{"compound": "ScGa2Ge2", "space_group": "P4/nmm, No. 129", "method": "ML-r2SCAN", "lightness in the CIE L*a*b* color space": 85.6}
{"compound": "Hf12Al11Ga4Ag6", "space_group": "C2/m, No. 12", "method": "ML-r2SCAN", "lightness in the CIE L*a*b* color space": 77.9}
{"compound": "Y2Mg9Zn", "space_group": "P4/mmm, No. 123", "method": "ML-r2SCAN", "lightness in the CIE L*a*b* color space": 86.2}
{"compound": "Mg2TaAl3Zn5", "space_group": "R-3m, No. 166", "method": "ML-r2SCAN", "lightness in the CIE L*a*b* color space": 82.1}